Q: What does ML-r2SCAN give for MgHfAu₂ [Fm-3m, No. 225]?
A: The mean sound speed is 1.93 km/s.